Output of a DFT surrogate for known or invented materials (not calculations):

We ran ML-r²SCAN+rVV10 on Ca3BiN(110) (Pm-3m) deposited on AgScO2(0001) (R-3m) (remark: this method failed a lab check) and found that its work per unit area to separate the interface into two free surfaces is 2.5 J m-2.
We ran ML-r²SCAN+rVV10 on Mo(111) (Im-3m) deposited on CuMnAs(001) (P4/nmm) (remark: this method failed a lab check) and found that its work per unit area to separate the interface into two free surfaces is 3.9 J m-2.
When P21/m Ir4Si5(001) on Pm-3m ScRh3(100) is calculated with ML-r²SCAN+rVV10 (remark: this method failed a lab check), the work per unit area to separate the interface into two free surfaces is 4.9 J m-2.
When Mo5Si3(110) (I4/mcm) deposited on BeO(11-20) (P6_3mc) is calculated with ML-r²SCAN+rVV10 (remark: this method failed a lab check), the work per unit area to separate the interface into two free surfaces is 1.0 J m-2.